Values estimated by a neural network for real and hypothetical materials:

With ML-r²SCAN, we obtain for Mn5Fe8Te10 in I4/m a bulk modulus of 36.9 GPa.
Calculations on TiTaPt2 in Cmmm with ML-r²SCAN yield a bulk modulus of 239 GPa.
Calculations on KDyTe2 in R-3m with ML-r2SCAN+rVV10 yield a bulk modulus of 32.6 GPa.
Calculations on PrCuSn in P63mc with ML-r²SCAN yield a bulk modulus of 74 GPa.
Calculations on Pd9Rh2Zn in P4/mmm with ML-r²SCAN yield a bulk modulus of 189 GPa.
With ML-r2SCAN+rVV10, we obtain for MgCd3Se4 in P-43m a bulk modulus of 52 GPa.
With ML-r²SCAN, we obtain for Sc8FeMg2 in P4mm a bulk modulus of 54 GPa.
With ML-r²SCAN, we obtain for Zr2BeAl3 in R-3m a bulk modulus of 122 GPa.